Surrogate-model predictions

Cu₃Au(110)/SnSe(100) [Pnma] interface by ML-r²SCAN+rVV10 (remark: this method failed a lab check: work of separation) → interfacial work of separation 1.2 J/m2
AgYTe₂(101)/Ba₂PbO₄(110) interface by ML-r²SCAN+rVV10 → interfacial work of separation 1.1 J/m2
ScGe(001)/Na(100) interface by ML-r²SCAN+rVV10 → interfacial work of separation 0.9 J/m2
Pm-3m TiIr3(100) on P63/mmc RhTe(10-10) by ML-r²SCAN+rVV10 → interfacial work of separation 3.2 J/m2